Neural-network predictions for materials that may not exist.

[ML-r2SCAN+U] monoclinic CaNiInF7 (Cc): longitudinal elastic wave velocity (v_l) = 4.9 km s⁻¹